Estimates from a network trained on simulations for materials that may not exist.

crystal, symmetry, system, functional, remark, result
amorphous Pr0.7Ga0.3O0.82N0.35 on GaN, -, -, ML-r2SCAN with hybrid band edges, a learned potential made the glass; this method failed a lab check; 4f levels left out, "conduction band offset (CBO, Pr0.7Ga0.3O0.82N0.35 relative to GaN) 0.7 eV"
KScF4, #11, -, ML-hybrid DFT (HSE06), -, electronic contribution to the dielectric constant 2.0
K2SnTeO6, R3, -, ML-DFT (r2SCAN), -, formation energy per atom -1.7 eV/atom
K2Ge2O5, Ccc2, -, ML-DFT (r2SCAN), -, bulk modulus B0 39 GPa
amorphous Zr42Co35Cu13Ni10, -, -, ML-DFT (r2SCAN), a learned potential made the glass, mass density (ρ) 7.7 g/cm³
RbMnF3, #221, "(110) facet, from the bulk band edges", ML-r2SCAN+U, -, ionization potential 6.2 eV
crystalline NiPt on amorphous ZrO2, -, -, ML-DFT (r2SCAN), a learned potential made the glass; this method failed a lab check, effective metal work function 4.9 eV
BaZn2(BO3)2, #19, -, ML-hybrid DFT (HSE06), -, predicted VBM–CBM gap 5.1 eV
amorphous Sc78Y15La7 oxynitride with 33% N, -, -, ML-hybrid DFT (HSE06), a learned potential made the glass, predicted bandgap with tail states 3.5 eV
AlSb/AlPSb (Sb fraction 0.8125) interface grown on GaAs0.0625Sb0.9375(001), -, -, ML-HSE06 with spin–orbit coupling, this method failed a lab check, barrier height for electrons going from AlSb to AlP0.1875Sb0.8125 -0.2 eV
amorphous 48HfO2·26BaO·13SiO2·13ZrO2, -, -, ML-DFT (r2SCAN), a learned potential made the glass, dielectric constant κ (static) 15
Rb3AlZn3In3As5, Pnma, -, ML-r2SCAN+rVV10, -, "isotropic average of the lattice thermal conductivity tensor at 300 K without isotopic disorder (phonon Boltzmann equation, r2SCAN meta-GGA) 1.1 W m⁻¹ K⁻¹"
LaDyHf3Zn3Ir2Pd, #26, -, ML-DFT (r2SCAN), -, formation energy per atom -0.7 eV/atom
Bi3HfC, #47, -, ML-DFT (r2SCAN), -, formation energy per atom -0.2 eV/atom
Cr4SnO8, #189, -, ML-DFT (r2SCAN), without LO-TO splitting, top zone-centre optical mode 717 cm^-1
LiHf2Al3, R-3m, "neutral Al vacancy, Al-rich", ML-DFT (r2SCAN), -, ΔEf 2.7 eV
Hf5Ta3N12, #199, -, ML-DFT (r2SCAN), -, predicted VBM–CBM gap 0.0 eV
TlMn3Se3, P63/m, (12-30) surface, ML-r2SCAN+rVV10, -, surface formation energy 0.4 J/m²
amorphous 45SiO2·34ZrO2·13HfO2·8TiO2, -, -, ML-r2SCAN+rVV10, a learned potential made the glass, mass density (ρ) 4.3 g/cm³
Co3Ir2Ge4Al, #4, (101) facet, ML-RPBE, -, H adsorption energy (RPBE) -0.4 eV
CaMg2NiSn4O12, R-3m, -, "ML-r2SCAN, quasi-harmonic to first order", -, direction-averaged linear expansion coefficient αL(300 K) computed with the r2SCAN functional 8 ppm/°C
PrPd4Ge2, #55, -, ML-DFT (PBEsol), -, shear modulus 45 GPa
Ca4Hf3S10, #139, (213) facet, ML-r2SCAN+rVV10, -, ionization potential 5.3 eV
ThNiMo2, #166, -, "ML-r2SCAN, from the Fermi surface", -, mean plasma energy ħω_p 4.1 eV